ML-r²SCAN predicts that LaSn₃ in contact with AlSb(110) has a γ_int of 0.16 J/m^2. ML-r²SCAN predicts that TaCr2 on InP(110) has a γ_int of 0.73 J/m^2. ML-r²SCAN gives YAg in contact with Si(111), with S segregation a γ_int of -0.95 J/m^2. ML-r²SCAN predicts that RhSb in contact with diamond(110) has a γ_int of 4.50 J/m^2. ML-r²SCAN gives PtSn₂ in contact with CdSe(0001) a γ_int of 0.60 J/m^2. ML-r²SCAN gives PdH in contact with Si(100), with Hf segregation a γ_int of -0.89 J/m^2. ML-r²SCAN gives Cr in contact with ZnS(110) a γ_int of 1.71 J/m^2. ML-r²SCAN gives LaNi₃ in contact with InGaP₂(001) a γ_int of -1.59 J/m^2.